ML-r²SCAN with spin–orbit coupling gives Rb2CdAsH (F222) a valence spin splitting of 3.01 meV.

ML-r²SCAN with spin–orbit coupling gives Ag3Pb2Cl7 (Cmc2_1) a valence spin splitting of 5.86 meV.

ML-r²SCAN with spin–orbit coupling predicts that Rb2CeAg2S4 (C2/m) has a valence spin splitting of 0.00 meV.

ML-r²SCAN with spin–orbit coupling gives Ca2Cu3O5 (Cmmm) a valence spin splitting of 0.01 meV.

ML-r²SCAN with spin–orbit coupling gives KNaTiF6 (P2_1/c) a valence spin splitting of 0.00 meV.

ML-r²SCAN with spin–orbit coupling predicts that KAgCeCl6 (P-31c) has a valence spin splitting of 0.00 meV.

ML-r²SCAN with spin–orbit coupling predicts that LiGaPdO4 (Imma) has a valence spin splitting of 0.00 meV.

ML-r²SCAN with spin–orbit coupling gives Ag2In2SnTe6 (Cc) a valence spin splitting of 1.21 meV.

ML-r²SCAN with spin–orbit coupling gives C16Cl12 (P21/c) a valence spin splitting of 0.00 meV.

ML-r²SCAN with spin–orbit coupling predicts that Ba4PbTi3O12 (Im-3m) has a valence spin splitting of 0.00 meV.

ML-r²SCAN with spin–orbit coupling predicts that RbCuPSe3 (P2_1/c) has a valence spin splitting of 0.00 meV.

ML-r²SCAN with spin–orbit coupling gives Li5InSe4 (Pmmn) a valence spin splitting of 0.00 meV.

ML-r²SCAN with spin–orbit coupling predicts that Na2BaHgF6 (R3) has a valence spin splitting of 14.80 meV.

ML-r²SCAN with spin–orbit coupling predicts that AgMn2InS4 (Cm) has a valence spin splitting of 0.63 meV.

ML-r²SCAN with spin–orbit coupling gives Bi15Sc16WO48 (R3) a valence spin splitting of 4.58 meV.

ML-r²SCAN with spin–orbit coupling gives ZnH10C16N5F7 (P-1) a valence spin splitting of 0.00 meV.

ML-r²SCAN with spin–orbit coupling gives YIO5 (C2/c) a valence spin splitting of 0.00 meV.

ML-r²SCAN with spin–orbit coupling predicts that BaSeO4 (Pnma) has a valence spin splitting of 0.00 meV.

ML-r²SCAN with spin–orbit coupling predicts that CsNb(AsO4)2 (P4mm) has a valence spin splitting of 0.00 meV.

ML-r²SCAN with spin–orbit coupling predicts that Na2Li4Ag3As3 (P1) has a valence spin splitting of 0.56 meV.

ML-r²SCAN with spin–orbit coupling predicts that K2NaAlSb2 (Cmce) has a valence spin splitting of 0.00 meV.

ML-r²SCAN with spin–orbit coupling gives Rb4ZnCdGe2F12 (P-1) a valence spin splitting of 0.00 meV.

ML-r²SCAN with spin–orbit coupling predicts that olivine-type Ca2GeS4 has a valence spin splitting of 0.01 meV.

ML-r²SCAN with spin–orbit coupling gives monoclinic K3Na(SeO4)2 a valence spin splitting of 0.00 meV.